# ML estimates for known or invented materials (not calculations)

ML-HSE06 gives Li18Mn2Cd3Pb3Cl34 (space group R3, #146) a predicted band gap of 4.43 eV.
ML-r2SCAN gives a (10-14)-oriented surface of MnRuP2 (space group P63/mmc, #194) a work function of 4.87 eV.
ML-r2SCAN+rVV10 with HSE06 band edges predicts that Cl on O's site in Sr2P2O6 (space group P21/c) (in the growth that favours it most) (remark: further charges may be stable) has a formation energy with Fermi level in mid gap of 2.16 eV.
ML-r2SCAN gives Ta3W2Si5 (space group C2/c) a predicted band gap of 0.00 eV.
ML-r2SCAN predicts that Ho2ZnGe2 (space group P4/mbm, #127) has a resistivity at 300 K of 41.7 μΩ cm.
ML-HSE06 gives Sr2NiWO6 (space group P21/c, #14) an electronic permittivity of 4.27.
ML-r2SCAN+rVV10 gives a (1 1 0)-oriented surface of MgAl2O4 (space group Fd-3m, #227) an ionization potential of 6.30 eV.
an ML model of a dielectric-dependent hybrid with spin–orbit coupling predicts that the KTa0.75Nb0.25O3/SrTiO3 heterojunction on LaScO3(001) (remark: this method failed a lab check) has an electron barrier from the first layer into the second of 0.20 eV.